Properties predicted by machine learning for materials that may not exist (not calculations)

[ML-DFT (r2SCAN)] Y₂GaAl₃ in R-3m, rhombohedral: light transmittance τv of a 10 nm layer = 15.4 %